These calculated values have been blurred a little, so none is exact.

Result for Si in place of Al or In at the interface of In0.5Al0.5As on InP(001) (1.43×10¹⁴ per cm²), approximate r2SCAN level, bulk-to-interface segregation energy ΔE_seg (In₀.₅Al₀.₅As bulk reference): -0.3 eV.
When the (Zn_In–O_P) defect complex in cubic InP (#216) is treated with approximate HSE06, the E_bind for neutral defects (isolated defects minus complex) is 2.01 eV.
Approximate r2SCAN predicts the upper-bound migration energy Em parallel to the (0 1 0) plane for oxygen-vacancy-assisted migration of oxygen-site fluorine in polar orthorhombic HfO₂ (triply positive) (remark: The guest and the vacancy have formal charges of one sign, so they may repel, and be kept together only by the definition) to be about 0.6 eV.
The approximate HSE06 value of the transition level ε(-1/-2) measured from the VBM for the (Mg_Ga–Ca_Ga) defect complex in hexagonal GaN is about 1.55 eV.
Entry for fluorine interstitial migration in C54 TiSi₂: approximate r2SCAN 3D migration energy Em (upper bound) = about 0.09 eV.
